Predictions of a model fitted to DFT for real and hypothetical materials (not calculations):

formula & symmetry & case & theory & remark & (0/+) charge transition level above the VBM [eV] \\
\hline
monoclinic RbTlPbO3 & No. 11 & Cl at the O position & ML-r²SCAN with HSE06 band edges & further charges may be stable & 1.82 \\
rhombohedral Y2SeS2 & No. 160 & S vacancy & ML-DD-RSH-CAM & further charges may be stable & 2.63 \\